ML-r2SCAN meta-GGA gives NdPtGe2 (Cmcm) a phonon-limited resistivity at 300 K of 27.7 μΩ cm.